Output of a DFT surrogate (not first-principles results).

tetragonal Al4InRbS8 (P-42m, No. 111); ML-r2SCAN; maximum shear piezoelectric charge constant 11.1 pC/N
Ir3Pt2Ga3 (P63/mcm); ML-r2SCAN; density of states at the Fermi level 0.531 per eV per atom
tetragonal Cd2InSb (P4/mmm, No. 123); ML-r2SCAN; √⟨v_F²⟩ 12.0 ×10⁵ m/s
Sc6Sn2AsSe3 (P6mm); ML-r2SCAN; optical reflectivity R at 450 nm 38.8 %
tetragonal Ba2In4MgPt3 (P-4m2, No. 115); ML-r2SCAN; product of electrical resistivity ρ and carrier mean free path λ 16.3 ×10⁻¹⁶ Ω m²
triclinic AsIn3S4 (P-1, No. 2); ML-r2SCAN+rVV10; estimated lowest direct bandgap 1.03 eV
amorphous Si30.3B9O34N26.7; ML-r2SCAN with HSE06's shift (remark: a learned potential made the glass; this method failed a lab check); index of refraction at 633 nm 1.697
CsAlP (C2/m); ML-r2SCAN + spin-orbit coupling; SOC-induced spin-splitting parameter α (conduction band) 0.0000 eV Å